Estimated by a model fitted to DFT

Q: What does surrogate r2SCAN+rVV10 give for Ni₂Si (001) on a LaRu₂ (111) substrate?
A: The work of separation W_sep is 3.21 J m-2.

Q: What does surrogate r2SCAN+rVV10 give for Fm-3m Ni(111) on C2/m TiO(20-1)?
A: The work of separation W_sep is 3.61 J m-2.

Task: estimate the surrogate r2SCAN+rVV10 result for WC (101̄0) on a PdSe₂ (001) substrate (remark: this method failed a lab check: work of separation).
Answer: work of separation W_sep 1.02 J m-2

Q: What does surrogate r2SCAN+rVV10 give for LuIr₂ (100) on a SiTe₂ (011̄1) substrate?
A: The work of separation W_sep is 2.89 J m-2.

Task: estimate the surrogate r2SCAN+rVV10 result for MgGeN₂ (100) on a Sr₄P₂O (110) substrate.
Answer: work of separation W_sep 0.91 J m-2

Task: estimate the surrogate r2SCAN+rVV10 result for ThS₂ (100) on a BaO (100) substrate.
Answer: work of separation W_sep 0.42 J m-2

Q: What does surrogate r2SCAN+rVV10 give for Mo (110) on a Ta₂O₅ (110) substrate (remark: this method failed a lab check: work of separation)?
A: The work of separation W_sep is 1.65 J m-2.

Task: estimate the surrogate r2SCAN+rVV10 result for Bi(0001) on NaCl(001) (rock salt structure) (remark: this method failed a lab check: a work of adhesion's change between two substrates).
Answer: work of separation W_sep 0.22 J m-2

Q: What does surrogate r2SCAN+rVV10 give for Ni (100) on a Ti₂AlN (0001) substrate?
A: The work of separation W_sep is 5.53 J m-2.

Task: estimate the surrogate r2SCAN+rVV10 result for bcc W (100) on a TaB (001) substrate.
Answer: work of separation W_sep 6.12 J m-2

Task: estimate the surrogate r2SCAN+rVV10 result for I4/mmm TiGa3(112) on Cmcm CaTi2O4(001).
Answer: work of separation W_sep 1.84 J m-2

Task: estimate the surrogate r2SCAN+rVV10 result for NaNO₃ (101̄4) on a FeSi₂ (010) substrate.
Answer: work of separation W_sep 0.87 J m-2